Surrogate-model predictions for real and hypothetical materials:

Q: What does ML-r²SCAN+U and HSE06 give for triclinic RaHf$_3$V$_8$O$_{24}$ (P$\bar{1}$)?
A: The ionic permittivity is 14.1.

Q: What does ML-r2SCAN meta-GGA give for tetragonal Er$_5$Au$_2$Bi (I4/mcm)?
A: The mean sound speed is 1.75 km/s.

Q: What does ML-r²SCAN+rVV10 shifted to the HSE06 gap give for tetragonal Li$_2$TlPS$_4$ (I$\bar{4}$2m)?
A: The efficiency of an ideal solar cell 0.5 μm thick by direct absorption is 1.6 %.

Q: What does ML-r²SCAN+rVV10 give for a film of Zn$_3$P$_2$(001) [P4$_2$/nmc] on CuInS$_2$(103) [I$\bar{4}$2d]?
A: The shortest distance across is 2.25 Å.